Surrogate-model predictions

With estimated r2SCAN, we obtain for the Zr_C-V_C pair carrying total charge -2 in SiC (F-43m) (3C) a migration barrier of 4.84 eV.
With surrogate HSE06, we obtain for the interstitial Hf atom [0] in wurtzite AlN a hopping barrier for long-range diffusion of 2.02 eV.
With ML-predicted HSE06, we obtain for rhenium migration by the interstitial mechanism in SrTiO3 (I4/mcm) (tetragonal, charge +3) a diffusion barrier of 2.1 eV.
With surrogate r2SCAN, we obtain for N_Si with a neighbouring V_Si in fluorite-type NiSi2 a rate-limiting migration barrier of 1.7 eV.
With surrogate r2SCAN, we obtain for migration of interstitial Fe in GeO2 (P42/mnm) (rutile, charge +1) a migration barrier of 0.37 eV.
Calculations on Ru in interstitial configuration in charge state +2 in InP (F-43m) (zinc-blende) with ML-predicted r2SCAN yield a migration barrier of 1.38 eV.
With surrogate r2SCAN, we obtain for the -6 state of Cd_Hf with a neighbouring V_Hf in monoclinic HfO2 a rate-limiting migration barrier of 2.29 eV.
Calculations on the N_Si–V_Si complex in TiSi2 (C54) with ML-r2SCAN yield a migration barrier of 1.18 eV.
Calculations on vanadium hopping between interstitial positions in zinc-blende cadmium telluride (F-43m) (1+ charge state) with surrogate HSE06 hybrid DFT yield a migration barrier of 0.77 eV.
Calculations on La_int in charge state +3 in GaSb (F-43m) (zinc-blende) with ML-estimated HSE06 yield a rate-limiting migration barrier of 1.39 eV.
With surrogate r2SCAN, we obtain for interstitial B atoms in charge state 0 in Si (Fd-3m) (diamond-cubic) an energy barrier for diffusion (excluding formation) of 0.73 eV.
With ML-HSE06, we obtain for interstitial F atoms, q = +1 in AlAs (F-43m) (zinc-blende) a diffusion barrier of 2 eV.
With ML-r2SCAN, we obtain for F_C with a neighbouring V_C in TiC (rock-salt) an energy barrier for diffusion (excluding formation) of 3.78 eV.
With surrogate r2SCAN, we obtain for interstitial strontium diffusion in ZrO2 (P42/nmc) (tetragonal, charge +2) an activation energy for migration of 2.23 eV.
With estimated r2SCAN, we obtain for Sn migration by the interstitial mechanism in CaF2 (Fm-3m) (fluorite-type, charge +4) a migration barrier of 2.83 eV.
Calculations on the -1 state of P atom at an interstitial site in bulk 2H-MoS2 with surrogate r2SCAN yield a migration enthalpy of 1.03 eV.
With surrogate HSE06, we obtain for the +1 state of Mn atom at an interstitial site in rock-salt MgO a rate-limiting migration barrier of 0.43 eV.
Calculations on Br_O–V_O pair, q = +1 in Al2O3 (θ-phase) with surrogate HSE06 yield a migration energy of 4.17 eV.
Calculations on Br substituting S and migrating via a S vacancy, q = +3 in zinc-blende ZnS with ML-r2SCAN yield an energy barrier for diffusion (excluding formation) of 1.69 eV.
With estimated r2SCAN, we obtain for interstitially diffusing P, q = +1 in Ga2O3 (β-phase) a rate-limiting migration barrier of 1.02 eV.
Calculations on interstitial W atoms in the +2 charge state in bixbyite In2O3 with ML-predicted r2SCAN yield a kinetic barrier to long-range diffusion of 1.85 eV.
Calculations on P migration by the vacancy mechanism in Ni (Fm-3m) (fcc, on Ni's site, paired with a vacancy of Ni) with estimated r2SCAN yield a migration barrier of 1.25 eV.
With ML-estimated HSE06, we obtain for Ru(i) in the +3 charge state in ZnSe (zinc-blende) an energy barrier for diffusion (excluding formation) of 1.18 eV.
Calculations on Hf hopping via vacancies in Sc2O3 (Ia-3) (bixbyite, on Sc's site, paired with a vacancy of Sc, charge -2) with ML-estimated r2SCAN yield a migration enthalpy of 3.22 eV.
With surrogate r2SCAN, we obtain for the Sn_Ta–V_Ta complex in WC-type TaN an activation energy for migration of 3.61 eV.
With ML-r2SCAN, we obtain for nitrogen migration by the interstitial mechanism in ZnO (P63mc) (wurtzite, charge -3) a hopping barrier for long-range diffusion of 1.67 eV.
Calculations on Ni substituting Co and migrating via a Co vacancy in fluorite-type CoSi2 with surrogate r2SCAN yield a migration enthalpy of 2.54 eV.
With estimated r2SCAN, we obtain for migration of interstitial Mo in SnO2 (P42/mnm) (rutile, charge +6) an energy barrier for diffusion (excluding formation) of 1.31 eV.
Calculations on the +2 state of Sn_i in Y3Al5O12 (Ia-3d) (garnet) with estimated HSE06 yield an energy barrier for diffusion (excluding formation) of 1.13 eV.
Calculations on the interstitial K atom in the +1 charge state in cubic BN with ML-r2SCAN yield a migration barrier of 1.76 eV.
Calculations on Se migration by the vacancy mechanism in Ti (P63/mmc) (hcp, on Ti's site, paired with a vacancy of Ti) with ML-predicted r2SCAN yield an energy barrier for diffusion (excluding formation) of 1.01 eV.
Calculations on Zn-site La with an adjacent Zn vacancy in charge state -1 in ZnTe (zinc-blende) with ML-predicted HSE06 yield a migration energy of 1.69 eV.